Rough figures, taken from calculations and perturbed at random

Compound	Symmetry	System	Method	Remark	Result
HfO2	P21/c	Au migration by the interstitial mechanism, monoclinic, charge +3	approximate r²SCAN	-	3D migration barrier 3.62 eV
alpha-Al2O3	R-3c	Ca on Al's site next to interstitial H	approximate HSE	-	association energy (positive means attraction) for Ca_Al (q = -1) + H_i (q = -1) → (Ca_Al-H_i) (q = -2) -0.4 eV
hexagonal lanthanum(III) oxide	-	nitrogen incorporated on the oxygen sublattice neighboring strontium incorporated on the lanthanum sublattice	approximate HSE	the host may rearrange around N_O–Sr_La(+2); the host may rearrange around N_O–Sr_La(+1)	double donor level (+2/+1) above E_v 1.42 eV
hafnon (hafnium orthosilicate)	-	lanthanum incorporated on the hafnium sublattice neighboring interstitial hydrogen	approximate HSE	-	association energy (positive means attraction) for La_Hf (q = -1) + H_i (q = +1) → (La_Hf-H_i) (q = 0) 0.43 eV
diamond cubic elemental silicon	Fd-3m	selenium at a substitutional site neighboring interstitial nickel	approximate HSE	-	association energy (positive means attraction) for E_F at the VBM -0.24 eV
diamond-cubic Ge	Fd-3m	B on Ge's site next to S on Ge's site	approximate HSE	-	association energy (positive means attraction) for B_Ge (q = -1) + S_Ge (q = +1) → (B_Ge-S_Ge) (q = 0) 0.45 eV
monoclinic gallia	-	nitrogen incorporated on the oxygen sublattice neighboring tin incorporated on the gallium sublattice	approximate HSE	-	association energy (positive means attraction) for neutral pair from neutral constituents 2.13 eV
cubic magnesia	Fm-3m	boron incorporated on the magnesium sublattice	approximate HSE	-	donor level (+1/0) above E_v 5.9 eV
monoclinic ZrO2	P21/c	Ti on Zr's site next to interstitial F	approximate HSE	the host may rearrange around Ti_Zr–F_i(0); Ti_Zr–F_i can rearrange into a lower defect; the host may rearrange around F_i(0); F_i can rearrange into a lower defect	association energy (positive means attraction) for Ti_Zr (q = 0) + F_i (q = 0) → (Ti_Zr-F_i) (q = 0) 0.27 eV
rutile SnO2	P42/mnm	N on O's site next to a vacancy of O	approximate HSE	N_O–v_O(+6) may not be converged; the host may rearrange around N_O–v_O(+6)	transition level (+6/+2) below E_c 2.66 eV
zircon-type ZrSiO4	-	aluminum incorporated on the silicon sublattice neighboring yttrium incorporated on the zirconium sublattice	approximate HSE	-	association energy (positive means attraction) for E_F at midgap -0.22 eV
monoclinic indium gallium zinc oxide	P2/m	tungsten incorporated on the indium sublattice neighboring an indium monovacancy, an ordered alloy	approximate HSE	-	acceptor level (0/-1) above E_v 2.95 eV
fcc elemental silver	Fm-3m	silver-vacancy-assisted migration of silver-site platinum	approximate r²SCAN	-	3D migration barrier 0.93 eV
cubic indium sesquioxide	-	carbon incorporated on the oxygen sublattice neighboring tin incorporated on the indium sublattice	approximate HSE	at or just beyond a band edge in HSE06	acceptor level (0/-1) above E_v 2.86 eV
low quartz (silicon dioxide)	-	sulfur incorporated on the oxygen sublattice neighboring interstitial oxygen	approximate HSE	-	association energy (positive means attraction) for S_O (q = 0) + O_i (q = 0) → (S_O-O_i) (q = 0) 2.73 eV
GaAs	F-43m	Ti migration by the interstitial mechanism, zinc-blende, charge +2, unpaired electrons: 2	approximate r²SCAN	-	3D migration barrier 0.95 eV
hcp cobalt metal	P6_3/mmc	cobalt-vacancy-assisted migration of cobalt-site silver	approximate r²SCAN	-	(0 0 1) in-plane migration barrier 1.07 eV
2H-tungsten(IV) selenide	-	rhenium incorporated on the tungsten sublattice neighboring a tungsten monovacancy	approximate HSE	-	double acceptor level (-1/-2) below E_c -0.43 eV
wurtzite GaN	P63mc	As on N's site next to C on N's site	approximate HSE	-	association energy (positive means attraction) for As_N (q = +1) + C_N (q = +1) → (As_N-C_N) (q = +2) 0.57 eV
rutile titania	P4_2/mnm	interstitial hydrogen (H_i) diffusion, +1 charge state	approximate r²SCAN	The test that the top is a first-order saddle didn't settle	migration energy along [0 0 1] 0.73 eV
4H-carborundum	P6_3mc	germanium incorporated on the silicon sublattice neighboring titanium incorporated on the silicon sublattice	approximate HSE	-	association energy (positive means attraction) for Ge_Si (q = 0) + Ti_Si (q = 0) → (Ge_Si-Ti_Si) (q = 0) 0.41 eV
AlAs	F-43m	Br migration by the interstitial mechanism, zinc-blende, charge +1	approximate r²SCAN	-	3D migration barrier 1.12 eV
wurtzite beryllia	-	boron incorporated on the beryllium sublattice neighboring lithium incorporated on the beryllium sublattice	approximate HSE	-	transition level (0/-2) above E_v 8.11 eV
CuAu-I ordered In0.5Ga0.5As	P-4m2	silicon incorporated on the gallium sublattice neighboring an indium monovacancy, an ordered alloy	approximate HSE	Si_Ga–v_In(-1) can rearrange into a lower defect; Si_Ga–v_In(-2) can rearrange into a lower defect; Si_Ga–v_In can rearrange into a lower defect	double acceptor level (-1/-2) above E_v 0.31 eV
c-boron nitride	-	carbon incorporated on the boron sublattice neighboring sulfur incorporated on the nitrogen sublattice	approximate HSE	C_B–S_N can rearrange into a lower defect	association energy (positive means attraction) for C_B (q = 0) + S_N (q = +1) → (C_B-S_N) (q = +1) 0.51 eV
2H-MoS2	P63/mmc	F on S's site next to Se on S's site	approximate HSE	F_S–Se_S(-1) has its parts in two layers	association energy (positive means attraction) for F_S (q = -1) + Se_S (q = 0) → (F_S-Se_S) (q = -1) -0.24 eV
C54 titanium disilicide	Fddd	titanium-vacancy-assisted migration of titanium-site vanadium	approximate r²SCAN	-	migration energy along [0 1 1] 4.28 eV
bixbyite yttrium(III) oxide	-	zirconium incorporated on the yttrium sublattice neighboring an yttrium monovacancy	approximate HSE	at or just beyond a band edge in HSE06	triple acceptor level (-2/-3) above E_v 5.32 eV
rhombohedral yttrium oxide fluoride	R-3m	yttrium-vacancy-assisted migration of yttrium-site titanium, -2 charge state	approximate r²SCAN	In r2SCAN the search met a form with two or more host atoms on other elements' sites, 2.3 eV under the path's top; The lowest form's or the saddle's largest moves, in the smaller cell and then in HSE06, add up to over 0.8 Å, so HSE06's value is less sure	(0 0 1) in-plane migration barrier 3.6 eV